Approximate values from a learned model for materials that may not exist (not calculations):

| Crystal | Symmetry | Method | Result |
|---|---|---|---|
| Pd2Ni5Fe2 | No. 12 | ML-r2SCAN | bulk modulus 197 GPa |
| Au3Cu2MgCa2 | No. 123 | ML-r2SCAN | real part of the relative permittivity at 633 nm -14.1 |
| Pt2Zr3Se6O | No. 119 | ML-r²SCAN+rVV10 | solar absorptance at zero transmittance 62.4 % |
| WK2NaF6 | No. 12 | ML-r²SCAN+U shifted to the HSE06 gap | predicted energy difference ΔE (absorption onset minus band gap) 2.570 eV |
| MgK2P2S6 | No. 14 | ML-r²SCAN+rVV10 | energy separation to the next conduction band 0.05 eV |
| SnLa4GeC | No. 63 | ML-r2SCAN | product of resistivity and electron mean free path along the least favourable axis 251 ×10⁻¹⁶ Ω m² |
| Al3LuPb2O8 | No. 68 | ML-r2SCAN | elastic tensor component C66 48.0 GPa |
| MgIn4Si2PbN8 | P-1 | ML-r2SCAN | mean vibrational frequency 390 cm^-1 |
| CrTiSbO6 | No. 9 | ML-r²SCAN+U | saturation magnetisation μ_0M_s 0.004 T |
| TiTlH9C8N4F3 | No. 14 | ML-r²SCAN+rVV10 | predicted smallest direct gap 1.25 eV |
| GaSb/GaAs1−xSbx (x = 0.6875) heterojunction, pseudomorphic on GaAs(001) | - | ML-HSE06 + spin-orbit coupling | predicted bandgap of the first layer 0.474 eV |
| Li16Ca3Mg3Ag10Ge6Rh3 | No. 119 | ML-r2SCAN | ε2^inter(1 eV) 30.1 |